Surrogate-model predictions

I4/mcm TiSb2(110) on P-3m1 Er2O2Se(01-11) was studied in ML-r²SCAN+rVV10 (remark: this method failed a lab check: work of separation), where its work of separation equals 0.9 J/m².
Within ML-r²SCAN+rVV10, Im-3m Mo(100) on P42/mnm FeGa3(001) (remark: this method failed a lab check: work of separation) is found to have a work of separation of 4 J/m².
cubic SrTl(110) on top of monoclinic NiPS₃(001) was studied in ML-r²SCAN+rVV10 (remark: this method failed a lab check: work of separation), where its work of separation equals 0.8 J/m².
cubic Na₃OCl(100) on top of tetragonal CdSnAs₂(100) was studied in ML-r²SCAN+rVV10, where its work of separation equals 0.6 J/m².
Within ML-r²SCAN+rVV10, hexagonal Pd₂Si(101̄0) on top of orthorhombic TaB(010) is found to have a work of separation of 4.4 J/m².
Within ML-r²SCAN+rVV10, Mo-terminated Mo₃Si(001) with an In(101) overlayer (remark: this method has passed no lab check, and failed one on pairs that react) is found to have a work of separation of 2.5 J/m².
Pnma Ir2Si(010) on Cmcm HfSi2(010) was studied in ML-r²SCAN+rVV10, where its work of separation equals 4.8 J/m².
Within ML-r²SCAN+rVV10, hexagonal WC(112̄0) on top of cubic Mo(110) is found to have a work of separation of 5.4 J/m².
orthorhombic TaNi₃(001) on top of trigonal ZrS₂(0001) was studied in ML-r²SCAN+rVV10 (remark: this method failed a lab check: work of separation), where its work of separation equals 1.5 J/m².
Within ML-r²SCAN+rVV10, cubic TiC(100) on top of rhombohedral SrCN₂(011̄2) (remark: this method failed a lab check: work of separation) is found to have a work of separation of 0.8 J/m².
P-3m1 MgAl2C2(10-11) on P-3m1 Tm2O2S(0001) was studied in ML-r²SCAN+rVV10, where its work of separation equals 1.6 J/m².
cubic Bi₂Ir₂O₇(111) on top of hexagonal Pd₂Si(101̄0) was studied in ML-r²SCAN+rVV10, where its work of separation equals 2.5 J/m².
Within ML-r²SCAN+rVV10, Fm-3m Co(100) on P63/mmc Ti2GaN(10-10) is found to have a work of separation of 2.6 J/m².
Fd-3m LaRu2(100) on Fd-3m Ge(110) was studied in ML-r²SCAN+rVV10 (remark: this method failed a lab check: work of separation), where its work of separation equals 2.8 J/m².
Within ML-r²SCAN+rVV10, W(111) (Pm3̄n) on top of hexagonal CrSb(0001) is found to have a work of separation of 4.3 J/m².
cubic Nb₃Au(100) on top of hexagonal CdSe(112̄0) was studied in ML-r²SCAN+rVV10 (remark: this method failed a lab check: work of separation), where its work of separation equals 2.1 J/m².
Within ML-r²SCAN+rVV10, corundum-type Al₂O₃(112̄0) with an Os(0001) overlayer (remark: this method failed a lab check: a work of adhesion's change between two substrates) is found to have a work of separation of 1.5 J/m².
I4/m Ti4O5(100) on Pbam Ru5Si3(100) was studied in ML-r²SCAN+rVV10, where its work of separation equals 3.7 J/m².
Within ML-r²SCAN+rVV10, orthorhombic NiB(010) on top of hexagonal AlN(101̄0) (remark: this method failed a lab check: work of separation) is found to have a work of separation of 1.9 J/m².
tetragonal MnAl(001) on top of cubic ThTe(111) was studied in ML-r²SCAN+rVV10, where its work of separation equals 2.4 J/m².
Within ML-r²SCAN+rVV10, Zr-terminated ZrB₂(0001) with a CuPd(110) overlayer (remark: this method has passed no lab check, and failed one on pairs that react) is found to have a work of separation of 4.6 J/m².
Within ML-r²SCAN+rVV10, cubic Th(111) on top of cubic Pt(110) is found to have a work of separation of 5.6 J/m².
tetragonal YB₄(100) on top of cubic ZrRu(111) was studied in ML-r²SCAN+rVV10, where its work of separation equals 3.4 J/m².
Cmcm Fe3Al2Si4(010) on P4/mbm Hf3Si2(110) was studied in ML-r²SCAN+rVV10, where its work of separation equals 4.6 J/m².
tetragonal NbRu(101) on top of cubic Ta(110) was studied in ML-r²SCAN+rVV10, where its work of separation equals 5 J/m².
Within ML-r²SCAN+rVV10, Pmmn TaNi3(001) on Pm-3m BaMoO3(111) is found to have a work of separation of 3.2 J/m².
cubic V₃Sn(100) on top of rhombohedral CuRhO₂(011̄2) was studied in ML-r²SCAN+rVV10 (remark: this method failed a lab check: work of separation), where its work of separation equals 3.1 J/m².
α-cristobalite-type SiO₂(111) with a Ta(110) overlayer was studied in ML-r²SCAN+rVV10 (remark: this method failed a lab check: a work of adhesion's change between two substrates), where its work of separation equals 1.4 J/m².
Within ML-r²SCAN+rVV10, cubic CdSe(110) on top of cubic HfO₂(110) is found to have a work of separation of 0.7 J/m².
tetragonal TeO₂(110) on top of cubic ZnTe(110) was studied in ML-r²SCAN+rVV10, where its work of separation equals 0.4 J/m².
hexagonal PtSn(101̄0) on top of hexagonal Ti₃AlC₂(0001) was studied in ML-r²SCAN+rVV10, where its work of separation equals 3.4 J/m².
Pd₂Si(101̄1) with a CuAu(101) overlayer was studied in ML-r²SCAN+rVV10 (remark: this method has passed no lab check, and failed one on pairs that react), where its work of separation equals 2.4 J/m².